According to ML-r2SCAN+rVV10, amorphous Ca54Al46 oxynitride with 34% N (remark: a learned potential made the glass) has a modulus of elasticity in tension of 104 GPa.
At the ML-r2SCAN+rVV10 level, amorphous Si12Al88 (remark: a learned potential made the glass) shows a modulus of elasticity in tension of 84 GPa.
According to ML-r2SCAN+rVV10, non-crystalline Ga₀.₉₁Mg₀.₀₉OxNy (N/(N+O) = 0.16) (remark: a learned potential made the glass) has a modulus of elasticity in tension of 122 GPa.
According to ML-r2SCAN+rVV10, amorphous Si51Al27O17Ta5 oxide (remark: a learned potential made the glass) has a modulus of elasticity in tension of 73 GPa.
At the ML-r2SCAN+rVV10 level, amorphous Hf67Si18Ba10Y5 oxide (remark: a learned potential made the glass) shows a modulus of elasticity in tension of 110 GPa.
At the ML-r2SCAN+rVV10 level, amorphous Ga57Te43 (remark: a learned potential made the glass) shows a modulus of elasticity in tension of 44.9 GPa.
According to ML-r2SCAN+rVV10, non-crystalline HfO₂-Na₂O-Al₂O₃ (14 mol% Na₂O and 13.4 mol% Al₂O₃, balance HfO₂) (remark: a learned potential made the glass) has a modulus of elasticity in tension of 119 GPa.
At the ML-r2SCAN+rVV10 level, non-crystalline Hf₀.₃₇Zr₀.₃₅Si₀.₂₈OxNy (N/(N+O) = 0.07) (remark: a learned potential made the glass) shows a modulus of elasticity in tension of 122 GPa.
According to ML-r2SCAN+rVV10, amorphous Nb42Te34Pb15Si9 oxide (remark: a learned potential made the glass) has a modulus of elasticity in tension of 51.8 GPa.
At the ML-r2SCAN+rVV10 level, non-crystalline In₂O₃-SnO₂-WO₃ (24.2 mol% SnO₂ and 14.5 mol% WO₃, balance In₂O₃) (remark: a learned potential made the glass) shows a modulus of elasticity in tension of 104 GPa.
According to ML-r2SCAN+rVV10, amorphous Ge69B31 oxynitride with 64% N (remark: a learned potential made the glass) has a modulus of elasticity in tension of 112 GPa.
At the ML-r2SCAN+rVV10 level, non-crystalline Ge₃₉Te₃₂Se₂₉ (remark: a learned potential made the glass) shows a modulus of elasticity in tension of 22.4 GPa.
According to ML-r2SCAN+rVV10, non-crystalline Se₆₄Sn₂₈Te₈ (remark: a learned potential made the glass) has a modulus of elasticity in tension of 20.8 GPa.
At the ML-r2SCAN meta-GGA level, amorphous Al46Ti37Ni17 (remark: a learned potential made the glass; the modulus is about 15% above a fully relaxed glass's) shows a modulus of elasticity in tension of 128 GPa.
At the ML-r2SCAN+rVV10 level, non-crystalline Hf₀.₃₉Si₀.₃₈B₀.₂₃OxNy (N/(N+O) = 0.31) (remark: a learned potential made the glass) shows a modulus of elasticity in tension of 117 GPa.
According to ML-r2SCAN meta-GGA, a-Mo₈₅Al₁₅ (remark: a learned potential made the glass; the modulus is about 15% above a fully relaxed glass's) has a modulus of elasticity in tension of 172 GPa.